Estimated by a model fitted to DFT

compound & method & remark & ideal work of separation (W$_{sep}$) [J/m2] \\
\hline
Im-3m Mo(111) on P6/mmm ThNi2(10-10) & ML-predicted r²SCAN+rVV10 & - & 4.91 \\
ZrGe$_{2}$(010) [Cmcm] covered by IrGe(001) [Pnma] & ML-predicted r²SCAN+rVV10 & - & 2.9 \\
Pt$_{2}$Si(101) [I4/mmm] covered by Nb$_{3}$Se$_{4}$(11$\bar{2}$0) [P6$_{3}$/m] & ML-predicted r²SCAN+rVV10 & - & 1.18 \\
GeSe(100) [Pnma] covered by LaRu$_{2}$(111) [Fd$\bar{3}$m] & ML-predicted r²SCAN+rVV10 & this method failed a lab check: work of separation & 2.09 \\